# Approximate values from a learned model for real and hypothetical materials (not calculations)

[an ML model of a dielectric-dependent hybrid + spin-orbit coupling] junction between BaZr0.75Ti0.25O3 and BaSnO3 (substrate: KNbO3(001)) (remark: this method failed a lab check): VBO (BaZr0.75Ti0.25O3 − BaSnO3) = 0.37 eV
[ML-DFT (r2SCAN)] interface between Lu5Si3 and Si(100), with segregated F: interfacial energy γ = -0.26 J/m^2
[ML-r2SCAN+rVV10 with HSE06 band edges] Ba2InSe5Y (space group Cmc2_1), Sn incorporated on the Se sublattice (SnSe), growth conditions giving the lowest defect formation energy (remark: further charges may be stable): defect formation energy at mid-gap = 2.19 eV
[ML-r2SCAN+rVV10 with HSE06 band edges] Ni3Sn4(100) (C2/m)/Na4OI2(001) (I4/mmm) Schottky contact (remark: this method failed a lab check): n-type Schottky barrier = 1.50 eV
[ML-r2SCAN+rVV10] Al2P4Sr3(011) surface (space group Pnnm), from the bulk band edges: valence band maximum below the vacuum level = 3.44 eV
[ML-r2SCAN+rVV10] amorphous In/P-doped Ga2O3 (8 cation % In and 4 cation % P) (remark: a learned potential made the glass): mass per unit volume = 5.24 g/cm3
[ML-r2SCAN with HSE06 band edges] AsCaNSr2 (space group P4/mmm), As on the Ca site (AsCa) (remark: further charges may be stable): E(+/0) - E_VBM = 0.61 eV
[ML-DFT (r2SCAN)] amorphous Al36Si30Ge28Sr6 oxide (remark: a learned potential made the glass): DC dielectric constant = 6.47